Output of a DFT surrogate for real and hypothetical materials (not calculations):

With ML-DFT (r2SCAN), we obtain for Cu2GeAlSe2S2 (C2) (T = 300 K) a lattice thermal conductivity κ_pure of isotopically pure material of 4.3 W/(m K).
Calculations on K2MgSn3Te5O3 (P2/m) with ML-r2SCAN+D4 yield a κ_L (avg., isotopically pure, 300 K, r2SCAN-BTE) of 1.02 W/(m K).
Calculations on KNaAgPS4 (I-4) (T = 300 K) with ML-DFT (r2SCAN) yield a lattice thermal conductivity κ_pure of isotopically pure material of 0.59 W/(m K).
Calculations on YMn2S4 (P-1) (T = 300 K) with ML-DFT (r2SCAN) yield a lattice thermal conductivity κ_pure of isotopically pure material of 3.4 W/(m K).
With ML-DFT (r2SCAN), we obtain for K4Li2Si6O15 (Imm2) (temperature: 300) a κ_L (avg., isotopically pure, 300 K, r2SCAN-BTE) of 1.31 W/(m K).
Calculations on Na2HfMg2F10 (Ibam) (T = 300 K) with ML-DFT (r2SCAN) yield a lattice thermal conductivity κ_pure of isotopically pure material of 1.59 W/(m K).
Calculations on CsInWO4BrCl (C2/m) (temperature: 300) with ML-DFT (r2SCAN) yield a κ_L (avg., isotopically pure, 300 K, r2SCAN-BTE) of 0.58 W/(m K).
Calculations on Cs6K4C5O15 (Pbcm) (T = 300 K) with ML-r2SCAN+U yield a lattice thermal conductivity κ_pure of isotopically pure material of 0.52 W/(m K).
Calculations on Sr5Pt2O9 (P321) (at 300 K) with ML-DFT (r2SCAN) yield a lattice thermal conductivity κ_pure of isotopically pure material of 2.23 W/(m K).
With ML-DFT (r2SCAN), we obtain for Cs2CdGeTe4 (I-42m) a κ_L (avg., isotopically pure, 300 K, r2SCAN-BTE) of 0.78 W/(m K).
Calculations on Be2SnGeP4 (P-4m2) (temperature: 300) with ML-DFT (r2SCAN) yield a κ_L (avg., isotopically pure, 300 K, r2SCAN-BTE) of 58 W/(m K).
With ML-r2SCAN+rVV10, we obtain for NaAlSnP2 (R3m) (T = 300 K) a lattice thermal conductivity κ_pure of isotopically pure material of 6.3 W/(m K).
Calculations on Zn5SeO4 (Cmc2_1) (temperature: 300) with ML-DFT (r2SCAN) yield a κ_L (avg., isotopically pure, 300 K, r2SCAN-BTE) of 16.7 W/(m K).
With ML-r2SCAN+rVV10, we obtain for AgAuAl2Te4 (I-4) (T = 300 K) a lattice thermal conductivity κ_pure of isotopically pure material of 0.47 W/(m K).
With ML-r2SCAN+rVV10, we obtain for CsGa5S8 (I-4m2) (temperature: 300) a κ_L (avg., isotopically pure, 300 K, r2SCAN-BTE) of 3.3 W/(m K).
With ML-DFT (r2SCAN), we obtain for Pb3Se2S4 (Pnma) (at 300 K) a lattice thermal conductivity κ_pure of isotopically pure material of 0.62 W/(m K).
Calculations on CsSc(SeO3)2 (Pa-3) (T = 300 K) with ML-DFT (r2SCAN) yield a lattice thermal conductivity κ_pure of isotopically pure material of 1.27 W/(m K).
With ML-r2SCAN+U, we obtain for K2TiSi3O9 (R-3m) (T = 300 K) a lattice thermal conductivity κ_pure of isotopically pure material of 3.00 W/(m K).
With ML-DFT (r2SCAN), we obtain for Ba2Ca6N4Cl3F (P-1) (at 300 K) a lattice thermal conductivity κ_pure of isotopically pure material of 1.88 W/(m K).
With ML-DFT (r2SCAN), we obtain for Ba6Y2Al4O15 (C2) (T = 300 K) a lattice thermal conductivity κ_pure of isotopically pure material of 1.25 W/(m K).
Calculations on Tl4SnS4 (P2_1/c) with ML-DFT (r2SCAN) yield a κ_L (avg., isotopically pure, 300 K, r2SCAN-BTE) of 0.33 W/(m K).
Calculations on Bi2MgSe4 (P4_122) with ML-r2SCAN+rVV10 yield a κ_L (avg., isotopically pure, 300 K, r2SCAN-BTE) of 1.25 W/(m K).
Calculations on RhLa(BO3)2 (R-3) (T = 300 K) with ML-DFT (r2SCAN) yield a lattice thermal conductivity κ_pure of isotopically pure material of 6.0 W/(m K).
Calculations on NaPd2F5 (Pnma) (T = 300 K) with ML-DFT (r2SCAN) yield a lattice thermal conductivity κ_pure of isotopically pure material of 1.54 W/(m K).
With ML-DFT (r2SCAN), we obtain for Zn3Se2S (Cc) (at 300 K) a lattice thermal conductivity κ_pure of isotopically pure material of 15.6 W/(m K).
With ML-DFT (r2SCAN), we obtain for Tl3Se2O4 (R3) (T = 300 K) a lattice thermal conductivity κ_pure of isotopically pure material of 0.41 W/(m K).
Calculations on Tm3TiSb4IrPt3 (C2/m) (temperature: 300) with ML-DFT (r2SCAN) yield a κ_L (avg., isotopically pure, 300 K, r2SCAN-BTE) of 2.80 W/(m K).
Calculations on Na2SnGeP2 (Pmn2_1) with ML-DFT (r2SCAN) yield a κ_L (avg., isotopically pure, 300 K, r2SCAN-BTE) of 2.18 W/(m K).
Calculations on Cs7Fe5PtF21 (Cmce) (T = 300 K) with ML-r2SCAN+U yield a lattice thermal conductivity κ_pure of isotopically pure material of 0.71 W/(m K).
With ML-DFT (r2SCAN), we obtain for RbPuP2S7 (P2_1/c) a κ_L (avg., isotopically pure, 300 K, r2SCAN-BTE) of 0.61 W/(m K).
With ML-DFT (r2SCAN), we obtain for CdY2F8 (P4/mcc) (T = 300 K) a lattice thermal conductivity κ_pure of isotopically pure material of 3.3 W/(m K).
With ML-r2SCAN+rVV10, we obtain for HgW2Se4 (P-4m2) a κ_L (avg., isotopically pure, 300 K, r2SCAN-BTE) of 4.9 W/(m K).